Surrogate-model predictions

compound; symmetry; case; method; result
hexagonal La2O3; P-3m1; In on La's site next to Ti on La's site; ML-estimated HSE06; binding energy of the complex (In_La (q = -2) + Ti_La (q = -1) -> (In_La-Ti_La) (q = -3), positive means attraction) 0.13 eV
zinc blende SiGe; -; C_Ge–Pd_Si complex, alloy with ordered site occupancy; surrogate HSE06; binding energy of the complex (C_Ge (q = 0) + Pd_Si (q = -1) -> (C_Ge-Pd_Si) (q = -1), positive means attraction) 0.47 eV
HfO2; Pca21; Mg on Hf's site next to Sn on Hf's site; ML-HSE06; binding energy of the complex (Mg_Hf (q = 0) + Sn_Hf (q = 0) -> (Mg_Hf-Sn_Hf) (q = 0), positive means attraction) 0.42 eV
4H-SiC; P63mc; B on C's site next to Sb on Si's site; surrogate HSE06; binding energy of the complex (B_C (q = 0) + Sb_Si (q = +1) -> (B_C-Sb_Si) (q = +1), positive means attraction) 0.6 eV
beta-Si₃N₄; -; C_Si–Li_Si complex; surrogate HSE06; binding energy of the complex (Fermi energy at mid-gap, positive means attraction) 0.77 eV
hafnon (HfSiO₄); -; Cl_O–P_Si complex; ML-HSE06; binding energy of the complex (neutral pair from neutral constituents, positive means attraction) 3.2 eV
zinc blende InP; F-43m, No. 216; Ga_P–Mn_In complex; estimated HSE06; binding energy of the complex (Ga_P (q = +1) + Mn_In (q = -1) -> (Ga_P-Mn_In) (q = 0), positive means attraction) 1.16 eV
zinc blende BAs; -; As_B–Mn_B complex; ML-HSE06; binding energy of the complex (Fermi energy at mid-gap, positive means attraction) 0.2 eV
hexagonal GaN; -; Zr_Ga–Gaᵢ complex; ML-predicted HSE06; binding energy of the complex (Zr_Ga (q = +1) + Gaᵢ (q = +1) + e⁻ -> (Zr_Ga-Gaᵢ) (q = +1), positive means attraction) 0.38 eV
α-SnO; -; Va_O–Beᵢ complex; estimated HSE06; binding energy of the complex (Va_O (q = 0) + Beᵢ (q = +2) -> (Va_O-Beᵢ) (q = +2), positive means attraction) 0.96 eV
wurtzite ZnO; -; Mn_Zn–Va_O complex; ML-HSE06; binding energy of the complex (neutral pair from neutral constituents, positive means attraction) 0.09 eV
zinc blende GaAs; -; As_Ga–Va_As complex; surrogate HSE06; binding energy of the complex (Fermi energy at the conduction band edge, positive means attraction) 1.39 eV
alpha-quartz SiO₂; P3₂21, No. 154; P_Si–Naᵢ complex; ML-estimated HSE06; binding energy of the complex (Fermi energy at the conduction band edge, positive means attraction) 0.53 eV
ZnTe; F-43m; Al on Zn's site next to interstitial O; surrogate HSE06; binding energy of the complex (neutral pair from neutral constituents, positive means attraction) 0.28 eV
periclase (MgO); -; Lu_Mg–N_O complex; ML-predicted HSE06; binding energy of the complex (Lu_Mg (q = +1) + N_O (q = +1) -> (Lu_Mg-N_O) (q = +2), positive means attraction) -0.53 eV
cuprite Cu₂O; -; Fᵢ–Fᵢ complex; ML-predicted HSE06; binding energy of the complex (Fermi energy at the conduction band edge, positive means attraction) 0.02 eV
rhombohedral LaAlO3; R-3c; W on La's site next to interstitial Cl; ML-HSE06; binding energy of the complex (W_La (q = +1) + Clᵢ (q = -1) -> (W_La-Clᵢ) (q = 0), positive means attraction) 1.3 eV
InGaZnO4; P2/m; Al on In's site next to Hf on In's site, an ordered alloy; estimated HSE06; binding energy of the complex (Al_In (q = 0) + Hf_In (q = +1) -> (Al_In-Hf_In) (q = +1), positive means attraction) 0.09 eV
zinc-blende GaSb; F-43m; P on Ga's site next to Si on Ga's site; ML-predicted HSE06; binding energy of the complex (P_Ga (q = +2) + Si_Ga (q = +1) -> (P_Ga-Si_Ga) (q = +3), positive means attraction) -0.42 eV
baddeleyite (ZrO₂); -; C_O–Mnᵢ complex; estimated HSE06; binding energy of the complex (C_O (q = +6) + Mnᵢ (q = +2) -> (C_O-Mnᵢ) (q = +8), positive means attraction) -1.67 eV
ZrHfO₄; Pc, No. 7; Sc_Hf–Oᵢ complex, alloy with ordered site occupancy; ML-predicted HSE06; binding energy of the complex (Sc_Hf (q = 0) + Oᵢ (q = +2) -> (Sc_Hf-Oᵢ) (q = +2), positive means attraction) 0.73 eV
β-Ga2O3; C2/m; P on Ga's site next to interstitial Na; ML-HSE06; binding energy of the complex (neutral pair from neutral constituents, positive means attraction) 0.38 eV
2H-MoS₂; -; Hf_Mo–Fᵢ complex; surrogate HSE06; binding energy of the complex (Hf_Mo (q = -1) + Fᵢ (q = -1) -> (Hf_Mo-Fᵢ) (q = -2), positive means attraction) -0.01 eV
rutile GeO₂; P4₂/mnm, No. 136; Cu_Ge–Y_Ge complex; surrogate HSE06; binding energy of the complex (Fermi energy at the conduction band edge, positive means attraction) -0.92 eV
tetragonal TiSrO₃; -; B_Sr–Hf_Ti complex; estimated HSE06; binding energy of the complex (Fermi level at the host's own trapped hole's level, positive means attraction) 0.15 eV
h-BN; -; Zr_B–Clᵢ complex; ML-estimated HSE06; binding energy of the complex (neutral pair from neutral constituents, positive means attraction) 2.98 eV
cubic Sc₂O₃; -; Y_Sc–Coᵢ complex; ML-HSE06; binding energy of the complex (Y_Sc (q = 0) + Coᵢ (q = +1) -> (Y_Sc-Coᵢ) (q = +1), positive means attraction) 0.16 eV
wurtzite BeO; -; In_Be–Zr_Be complex; estimated HSE06; binding energy of the complex (In_Be (q = +1) + Zr_Be (q = 0) -> (In_Be-Zr_Be) (q = +1), positive means attraction) 0.9 eV
bixbyite Y₂O₃; -; Na_Y–Oᵢ complex; ML-predicted HSE06; binding energy of the complex (Fermi energy at the conduction band edge, positive means attraction) -1.1 eV
bixbyite In₂O₃; -; Sc_In–Va_In complex; estimated HSE06; binding energy of the complex (Sc_In (q = 0) + Va_In (q = +2) -> (Sc_In-Va_In) (q = +2), positive means attraction) 0.42 eV
wurtzite AlN; P6₃mc, No. 186; Y_Al–Niᵢ complex; estimated HSE06; binding energy of the complex (Y_Al (q = 0) + Niᵢ (q = -1) -> (Y_Al-Niᵢ) (q = -1), positive means attraction) 0.52 eV
2H-WS2; P63/mmc; F on S's site next to interstitial F; surrogate HSE06; binding energy of the complex (F_S (q = 0) + Fᵢ (q = -1) -> (F_S-Fᵢ) (q = -1), positive means attraction) 0.63 eV